Values estimated by a neural network for known or invented materials (not calculations).

Q: What does ML-r2SCAN give for amorphous Bi57Ge43 oxide (remark: a learned potential made the glass)?
A: The static dielectric constant is 19.

Task: estimate the ML-r2SCAN result for zinc-gallium-antimony glass (32 at.% Zn, 24 at.% Ga and 44 at.% Sb) (remark: a learned potential made the glass).
Answer: static dielectric constant 24

Task: estimate the ML-r2SCAN result for antimony-tellurium-sulfur glass (38 at.% Sb, 33 at.% Te and 29 at.% S) (remark: a learned potential made the glass).
Answer: static dielectric constant 37

Q: What does ML-r2SCAN give for Zr18.8Ba15.4Ti4.2O61.5 glass (remark: a learned potential made the glass)?
A: The static dielectric constant is 18.

Q: What does ML-r2SCAN give for Hf18.7Te11.2La4.1O66 glass (remark: a learned potential made the glass)?
A: The static dielectric constant is 18.

Task: estimate the ML-r2SCAN result for a-Al–Sr–Si–O–N (28.9 at.% Al, 12.2 at.% Sr, 2.6 at.% Si, 47.3 at.% O and 9 at.% N) (remark: a learned potential made the glass).
Answer: static dielectric constant 10

Q: What does ML-r2SCAN give for Zr15Si9.1Mg6.6Nb4.2O65.2 glass (remark: a learned potential made the glass)?
A: The static dielectric constant is 15.

Q: What does ML-r2SCAN give for Si22.8Ba5.8Al5.4Hf2.2O63.8 glass (remark: a learned potential made the glass)?
A: The static dielectric constant is 6.9.

Q: What does ML-r2SCAN give for amorphous In50Sb25Si25 oxide (remark: a learned potential made the glass)?
A: The static dielectric constant is 12.

Task: estimate the ML-r2SCAN result for amorphous Al53Cu36Sr11 oxynitride with 48% N (remark: a learned potential made the glass).
Answer: static dielectric constant 12

Q: What does ML-r2SCAN give for Si23.3La12O64.7 glass (remark: a learned potential made the glass)?
A: The static dielectric constant is 10.

Task: estimate the ML-r2SCAN result for germanium-arsenic-selenium glass (11 at.% Ge, 55 at.% As and 34 at.% Se) (remark: a learned potential made the glass).
Answer: static dielectric constant 12

Q: What does ML-r2SCAN give for Si25.5Zn3.4W3.4B1.3O66.4 glass (remark: a learned potential made the glass)?
A: The static dielectric constant is 4.7.

Q: What does ML-r2SCAN give for Sr31.5Al14.8O53.7 glass (remark: a learned potential made the glass)?
A: The static dielectric constant is 12.

Task: estimate the ML-r2SCAN result for Si27.1B3.5Ba2.4Ti1.7O65.3 glass (remark: a learned potential made the glass).
Answer: static dielectric constant 4.8

Task: estimate the ML-r2SCAN result for amorphous Fe70Si30 oxide (remark: a learned potential made the glass).
Answer: static dielectric constant 10

Task: estimate the ML-r2SCAN result for indium-antimony-tellurium glass (16 at.% In, 20 at.% Sb and 64 at.% Te) (remark: a learned potential made the glass).
Answer: static dielectric constant 34

Q: What does ML-r2SCAN give for B30.2Hf10.6O44.4N14.8 glass (remark: a learned potential made the glass)?
A: The static dielectric constant is 8.

Q: What does ML-r2SCAN give for Te34.4O59N6.6 glass (remark: a learned potential made the glass)?
A: The static dielectric constant is 24.

Q: What does ML-r2SCAN give for Si22.7B6.5Zr5.2O65.6 glass (remark: a learned potential made the glass)?
A: The static dielectric constant is 5.0.

Task: estimate the ML-r2SCAN result for amorphous H38Si18N26C18 at 2.007 g/cm³ (remark: a learned potential made the glass).
Answer: static dielectric constant 5.2

Q: What does ML-r2SCAN give for In21.4Ge10.7Si4.8O63.1 glass (remark: a learned potential made the glass)?
A: The static dielectric constant is 12.

Q: What does ML-r2SCAN give for amorphous Zr34Ag24Al24Ti18 oxide (remark: a learned potential made the glass)?
A: The static dielectric constant is 19.

Task: estimate the ML-r2SCAN result for amorphous Si47Ba27Al26 oxide (remark: a learned potential made the glass).
Answer: static dielectric constant 8

Q: What does ML-r2SCAN give for amorphous Si58Ta42 oxynitride with 23% N (remark: a learned potential made the glass)?
A: The static dielectric constant is 10.

Task: estimate the ML-r2SCAN result for yttrium-carbon-nitrogen-hydrogen glass (61 at.% Y, 4 at.% C, 31 at.% N and 4 at.% H, 2.353 g/cc) (remark: a learned potential made the glass).
Answer: static dielectric constant 16

Task: estimate the ML-r2SCAN result for silicon-tellurium-selenium glass (43 at.% Si, 46 at.% Te and 11 at.% Se) (remark: a learned potential made the glass).
Answer: static dielectric constant 10

Q: What does ML-r2SCAN give for Zn15.5Ge11.9W7.2Si1.4O63.9 glass (remark: a learned potential made the glass)?
A: The static dielectric constant is 10.

Q: What does ML-r2SCAN give for Sn25Si7.3Zr6.2O30.8N30.8 glass (remark: a learned potential made the glass)?
A: The static dielectric constant is 21.

Q: What does ML-r2SCAN give for germanium-arsenic-antimony-tellurium glass (28 at.% Ge, 18 at.% As, 4 at.% Sb and 50 at.% Te) (remark: a learned potential made the glass)?
A: The static dielectric constant is 25.

Q: What does ML-r2SCAN give for amorphous Si92Co8 oxide (remark: a learned potential made the glass)?
A: The static dielectric constant is 4.0.

Q: What does ML-r2SCAN give for germanium-arsenic-tellurium-sulfur glass (35 at.% Ge, 27 at.% As, 16 at.% Te and 22 at.% S) (remark: a learned potential made the glass)?
A: The static dielectric constant is 18.